At the ML-r2SCAN+rVV10 with HSE06 band edges level, the monoclinic Nb2O5(100)/cubic Ge(111) interface shows a VBO (Nb2O5 − Ge) of -3.8 eV.
At the ML-r2SCAN+rVV10 with HSE06 band edges level, the rhombohedral RbLuSe2(10-11)/cubic Si(100) interface, coincidence cell 2 shows a VBO (RbLuSe2 − Si) of -1.1 eV.
At the ML-r2SCAN+rVV10 with HSE06 band edges level, the tetragonal PbTiO3(100)/hexagonal MoTe2(0001) interface shows a VBO (PbTiO3 − MoTe2) of -0.7 eV.
According to ML-r2SCAN+rVV10 with HSE06 band edges, Immm Li2PdO2(011) on P42/ncm AuI(001) has a VBO (Li2PdO2 − AuI) of -0.1 eV.
At the ML-r2SCAN+rVV10 with HSE06 band edges level, Fm-3m CaSe(100) on R-3c PrAlO3(0001) (remark: 4f levels left out) shows a VBO (CaSe − PrAlO3) of 3.0 eV.
At the ML-r2SCAN+rVV10 with HSE06 band edges level, R-3m Sb2Te2Se(0001) on Fm-3m GeTe(100) shows a VBO (Sb2Te2Se − GeTe) of -0.4 eV.
At the ML-r2SCAN+rVV10 with HSE06 band edges level, I-42d SiO2(110) on Pnma Sb2S3(100) shows a VBO (SiO2 − Sb2S3) of -3.4 eV.
According to ML-r2SCAN+rVV10 with HSE06 band edges, the tetragonal SrO2(001)/rhombohedral Bi2Te3(0001) interface has a VBO (SrO2 − Bi2Te3) of -0.7 eV.
According to ML-r2SCAN+rVV10 with HSE06 band edges, the cubic AlAs(110)/rhombohedral RbHoS2(10-14) interface, coincidence cell 2 (remark: 4f levels left out) has a VBO (AlAs − RbHoS2) of 1.0 eV.
According to ML-r2SCAN+rVV10 with HSE06 band edges, the TiO2(101) (I41/amd)/cubic CuI(110) interface has a VBO (TiO2 − CuI) of -2.9 eV.
At the ML-r2SCAN+rVV10 with HSE06 band edges level, the anti-Ruddlesden–Popper Ca4Bi2O(001)/triclinic HfZrO4(001) [baddeleyite (001)] interface shows a VBO (Ca4Bi2O − HfZrO4) of 4.6 eV.
According to ML-r2SCAN+rVV10 with HSE06 band edges, the cubic BeSe(100)/orthorhombic SnS(100) interface has a VBO (BeSe − SnS) of -0.2 eV.
At the ML-r2SCAN+rVV10 with HSE06 band edges level, the half-Heusler LiZnP(110)/cubic NaBr(100) interface, coincidence cell 2 shows a VBO (LiZnP − NaBr) of 3.1 eV.
At the ML-r2SCAN+rVV10 with HSE06 band edges level, P-3m1 ZrSe2(0001) on Fm-3m LiCl(100) shows a VBO (ZrSe2 − LiCl) of 2.0 eV.
According to ML-r2SCAN+rVV10 with HSE06 band edges, the monoclinic ZrO2(110)/half-Heusler LiZnP(110) interface, coincidence cell 2 has a VBO (ZrO2 − LiZnP) of -3.4 eV.
According to ML-r2SCAN+rVV10 with HSE06 band edges, Fm-3m BaSe(100) on C2/c Y2MoO6(110) has a VBO (BaSe − Y2MoO6) of 2.0 eV.